compound; symmetry; method; result
Sc5Mo11; Immm; ML-DFT (r2SCAN); CIELAB lightness L* 81.8
monoclinic FeVTe3; P2_1/m; ML-r2SCAN+rVV10; vibrational Helmholtz energy A_vib at 100 K 19.8 meV atom⁻¹